Task: estimate the ML-r²SCAN result for orthorhombic K₃AtCl₂ (Imm2).
Answer: hole mass 2.05 m_e